# Predictions of a model fitted to DFT for possibly hypothetical materials (not first-principles results)

[ML-r²SCAN+rVV10] C6H34Si20N2O2 (P21/c): effective mass of electrons = 2.52 m_0
[ML-r²SCAN+rVV10] TlSO2Br (P21): effective mass of electrons = 2.33 m_0